Machine-learning estimates, not calculations

| Crystal | Functional | Remark | Ideal work of separation [J/m^2] |
|---|---|---|---|
| BaO (100) on top of MgB9N (0001) | ML-predicted r2SCAN+rVV10 | - | 0.89 |
| Cmcm ScSi(001) on F-43m GaAs(100) | ML-predicted r2SCAN+rVV10 | this method failed a lab check: work of separation | 1.48 |
| AlAs (110) on top of CdGeAs2 (100) | ML-predicted r2SCAN+rVV10 | - | 0.92 |
| YZn (110) on top of InSe (0001) [P-6m2] | ML-predicted r2SCAN+rVV10 | this method failed a lab check: work of separation | 1.24 |
| IrO2 (100) on top of Fe3Si (110) | ML-predicted r2SCAN+rVV10 | - | 3.85 |
| TiGa3 (001) on top of Mn2Au (001) | ML-predicted r2SCAN+rVV10 | - | 2.89 |
| MnP-type NiGe (210) with a Re (0001) overlayer | ML-predicted r2SCAN+rVV10 | this method has passed no lab check, and failed one on pairs that react | 3.21 |
| Fe2B (001) on top of K3AuO (110) | ML-predicted r2SCAN+rVV10 | this method failed a lab check: work of separation | 0.44 |
| ZrGe2 (010) on top of CuGaS2 (110) | ML-predicted r2SCAN+rVV10 | this method failed a lab check: work of separation | 1.62 |
| Cu2MgSiSe4 (010) on top of Ca4As2O (101) | ML-predicted r2SCAN+rVV10 | - | 0.92 |
| Fm-3m BaF2(110) on Pna21 ZnCl2(100) | ML-predicted r2SCAN+rVV10 | - | 0.58 |
| YGa2 (10-11) on top of VB (010) | ML-predicted r2SCAN+rVV10 | - | 3.2 |
| P4/mmm Sr2Nb5O9(001) on Immm V3B4(001) | ML-predicted r2SCAN+rVV10 | - | 4.44 |
| In (001) on top of Y2Ge2O7 (001) | ML-predicted r2SCAN+rVV10 | this method failed a lab check: work of separation | 0.7 |
| NbAs (001) on top of TbAs (100) | ML-predicted r2SCAN+rVV10 | - | 2.31 |
| α-W (110) on top of Hf5Si3 (0001) | ML-predicted r2SCAN+rVV10 | - | 4.66 |